# Properties predicted by machine learning for materials that may not exist (not simulated directly)

ML-r²SCAN with HSE06's shift gives a-Ba0.49Si0.46Bi0.05O1.485 (remark: a learned potential made the glass; this method failed a lab check) a predicted optical band gap Eg from the Tauc plot of 4.99 eV.
ML-r²SCAN with HSE06's shift predicts that a-Nb0.6Si0.26Ti0.14O2.3 (remark: a learned potential made the glass; this method failed a lab check) has a predicted optical band gap Eg from the Tauc plot of 4.29 eV.
ML-r²SCAN with HSE06's shift predicts that a-Ca0.72Hf0.23La0.05O1.255 (remark: a learned potential made the glass; this method failed a lab check) has a predicted optical band gap Eg from the Tauc plot of 4.97 eV.
ML-r²SCAN with HSE06's shift predicts that a-Al0.53Ta0.4Zr0.07O1.935 (remark: a learned potential made the glass; this method failed a lab check) has a predicted optical band gap Eg from the Tauc plot of 4.93 eV.
ML-r²SCAN with HSE06's shift predicts that melt-quenched amorphous Al0.43Zn0.38Sn0.19O1.41 (remark: a learned potential made the glass; this method failed a lab check) has a predicted optical band gap Eg from the Tauc plot of 3.20 eV.
ML-r²SCAN with HSE06's shift gives amorphous silicon yttrium boron aluminum oxynitride (Y/(Si+Y+B+Al) = 0.37, B/(Si+Y+B+Al) = 0.11, Al/(Si+Y+B+Al) = 0.11, N/(N+O) = 0.25) (remark: a learned potential made the glass; this method failed a lab check) a predicted optical band gap Eg from the Tauc plot of 4.90 eV.
ML-r²SCAN with HSE06's shift gives a-Ga0.11Ge0.14Sb0.23S0.52 (remark: a learned potential made the glass; this method failed a lab check) a predicted optical band gap Eg from the Tauc plot of 1.27 eV.
ML-r²SCAN with HSE06's shift predicts that a-Hf0.12Te0.38Se0.5 (remark: a learned potential made the glass; this method failed a lab check) has a predicted optical band gap Eg from the Tauc plot of 0.95 eV.
ML-r²SCAN with HSE06's shift predicts that a-Ga0.22Si0.09Te0.56Se0.13 (remark: a learned potential made the glass; this method failed a lab check) has a predicted optical band gap Eg from the Tauc plot of 0.92 eV.
ML-r²SCAN with HSE06's shift predicts that a-Si0.7Ca0.22K0.08O1.66 (remark: a learned potential made the glass; this method failed a lab check) has a predicted optical band gap Eg from the Tauc plot of 6.55 eV.
ML-r²SCAN with HSE06's shift predicts that amorphous gallium aluminum oxynitride (Al/(Ga+Al) = 0.07, N/(N+O) = 0.28) (remark: a learned potential made the glass; this method failed a lab check) has a predicted optical band gap Eg from the Tauc plot of 2.95 eV.
ML-r²SCAN with HSE06's shift gives a-Ta0.6Ge0.27La0.13O2.235 (remark: a learned potential made the glass; this method failed a lab check) a predicted optical band gap Eg from the Tauc plot of 4.92 eV.
ML-r²SCAN with HSE06's shift predicts that amorphous Al92Si6Zn2 oxide (remark: a learned potential made the glass; this method failed a lab check) has a predicted optical band gap Eg from the Tauc plot of 5.47 eV.
ML-r²SCAN with HSE06's shift gives a-Sc0.41Al0.3Ti0.29O1.645 (remark: a learned potential made the glass; this method failed a lab check) a predicted optical band gap Eg from the Tauc plot of 4.44 eV.
ML-r²SCAN with HSE06's shift gives amorphous Ta48Hf29Zr23 oxide (remark: a learned potential made the glass; this method failed a lab check) a predicted optical band gap Eg from the Tauc plot of 4.81 eV.
ML-r²SCAN with HSE06's shift predicts that amorphous silicon strontium oxynitride (Sr/(Si+Sr) = 0.19, N/(N+O) = 0.67) (remark: a learned potential made the glass; this method failed a lab check) has a predicted optical band gap Eg from the Tauc plot of 4.67 eV.